Br3AuF8 (P-1)
functional: ML-DFT-r2SCAN
hole mass: 4.9 m_e

non-crystalline Al14As11S75
functional: ML-r²SCAN with HSE06's shift
remark: a learned potential made the glass; this method failed a lab check
estimated Tauc gap: 2.23 eV

TmNiSb(100) on Ca3BiN(110)
functional: ML-r²SCAN+rVV10 with HSE06 band edges
remark: 4f levels left out
valence offset (film less substrate): -0.07 eV

Rb2KGe3Br9 (Pnma)
functional: ML-r²SCAN+rVV10
electron effective mass: 0.60 m_e

PtMo2Ti3 (P4/mmm)
functional: ML-DFT-r2SCAN
estimated band gap: 0.00 eV

non-crystalline Si0.91Mg0.09O0.764N0.764
functional: ML-r²SCAN+rVV10
remark: a learned potential made the glass
Young's modulus: 161 GPa

Tb2NiAl (P4/mmm), (101) surface
functional: ML-DFT-r2SCAN
surface energy: 1.25 J/m2

non-crystalline 53.4MgO·24.2Al2O3·22.4SiO2
functional: ML-DFT-r2SCAN
remark: a learned potential made the glass
estimated gap with tail states: 3.94 eV